{"compound": "amorphous niobium tellurium tantalum titanium oxide (Te/(Nb+Te+Ta+Ti) = 0.2, Ta/(Nb+Te+Ta+Ti) = 0.16, Ti/(Nb+Te+Ta+Ti) = 0.16)", "method": "ML-r²SCAN with HSE06's shift", "remark": "a learned potential made the glass; this method failed a lab check", "predicted Tauc gap [eV]": 3.94}
{"compound": "AlxGa1−xAs (x = 0.375)/AlAs1−xPx (x = 0.5) heterojunction on Al0.3125Ga0.6875P(001)", "method": "ML-HSE06 + spin-orbit coupling", "remark": "this method failed a lab check", "conduction band offset ΔEc (positive if lower in the first layer) [eV]": -0.45}
{"compound": "a-Te-S-As-P (26 at.% S, 24 at.% As and 5 at.% P, balance Te)", "method": "ML-r²SCAN+rVV10", "remark": "a learned potential made the glass", "tensile modulus [GPa]": 17.9}
{"compound": "amorphous SiO2/HfO2 with an oxide layer of 75% Mo and 25% Li", "method": "ML-r2SCAN", "remark": "a learned potential made the glass; this method failed a lab check; the HfO2 is largely crystalline", "Vt shift [V]": -0.570}
{"compound": "C12H20CuN10O6", "space_group": "P-1", "method": "ML-r²SCAN+rVV10", "hole mass [m0]": 21.0}
{"compound": "Lu6As3N8", "space_group": "P1", "method": "ML-r2SCAN", "shear modulus [GPa]": 65}
{"compound": "Mg4TeSe3", "space_group": "R3m", "system": "(11-20) facet", "method": "an ML model of the study of adsorption in HSE06 (starting from r²SCAN's structures)", "HSE06 adsorption energy of OH [eV]": 0.48}
{"compound": "LaCeSc2O8", "space_group": "I-4", "method": "ML-HSE06", "predicted bandgap energy [eV]": 2.73}